Mg10Si5Sb2Pd3Rh3 (space group F-43m)
functional: ML-r2SCAN
shear modulus: 52 GPa

Sc4GeC2As (space group P-6m2)
functional: ML-r2SCAN
shear modulus: 71 GPa